Surrogate-model predictions

At the ML-estimated r2SCAN+rVV10 level, a cubic LaPb$_{3}$(110)/cubic TmAu(110) junction shows an ideal work of separation of 1.9 J/m2.
At the ML-estimated r2SCAN+rVV10 level, an orthorhombic WP$_{2}$(021)/tetragonal CsAgO(110) junction (remark: this method failed a lab check: work of separation) shows an ideal work of separation of 0.7 J/m2.